# Values estimated by a neural network for materials that may not exist (not first-principles results)

ML-r²SCAN+rVV10 with HSE06 band edges run on Fm-3m ThO2(111) on Pmc21 ScAlN2(110) [wurtzite (10-10)], fit 2 finished: valence offset (film less substrate) = -1.72 eV